ML-r2SCAN+rVV10 gives NbAsXeF12 (P21/c) an estimated least direct gap of 3.7 eV.
ML-r2SCAN+U gives CeB4O6(OH)2Br (Cc) an estimated least direct gap of 2.2 eV.